rhombohedral Ag2SiTeO6 in R3, #146
functional: ML-r²SCAN
F_vib(600 K): -51 meV atom⁻¹

tetragonal Ca2La2Zn13Cu12B3 in I4/mmm, #139
functional: ML-r²SCAN
solar energy absorption of an opaque layer: 31.4 %

monoclinic C12H22BN in P2_1, #4
functional: ML-r²SCAN
first-moment Debye temperature: 2153 K

orthorhombic TaNb2WSe8 in Imm2, #44
functional: ML-r²SCAN+rVV10
abs. cross section per particle volume (small sphere in water, 700–1350 nm): 2.43 μm²/μm³